triclinic C$_{22}$H$_{24}$N$_2$NiO$_8$ (space group P-1, #2) | ML-r2SCAN+rVV10 | formation energy with spin-orbit coupling: -0.37 eV/atom